Estimates for ideal, clean interfaces

{"formula": "cubic Tl2PtCl6(111)/tetragonal YPO4(100) stack", "xc": "estimated r2SCAN+rVV10", "W_sep [J/m²]": 0.55}
{"formula": "tetragonal Y2BiO2(103)/orthorhombic Ir3Si4(100) stack", "xc": "estimated r2SCAN+rVV10", "W_sep [J/m²]": 1.9}
{"formula": "Fm-3m Cu(110) on P6222 NbGe2(10-10)", "xc": "estimated r2SCAN+rVV10", "W_sep [J/m²]": 2.77}
{"formula": "hexagonal La(0001)/C49 ZrSi2(001) stack", "xc": "estimated r2SCAN+rVV10", "W_sep [J/m²]": 2.62}
{"formula": "C2/m Nb2Se(100) on Pm-3m LuMg(111)", "xc": "estimated r2SCAN+rVV10", "W_sep [J/m²]": 2.04}
{"formula": "TaN(10-10) [P-6m2]/tetragonal CdZnTe2(100) [zincblende (110)] stack", "xc": "estimated r2SCAN+rVV10", "remark": "this method failed a lab check: work of separation", "W_sep [J/m²]": 0.35}
{"formula": "monoclinic Cu2GeS3(010)/cubic GaSb(110) stack", "xc": "estimated r2SCAN+rVV10", "W_sep [J/m²]": 0.71}
{"formula": "P63/mmc Sm(0001) on Pm-3m NdZn(100)", "xc": "estimated r2SCAN+rVV10", "W_sep [J/m²]": 2.24}